* ScPd2In2 (P-3m1, trigonal): ML-DFT-r2SCAN plasma frequency 4.82 eV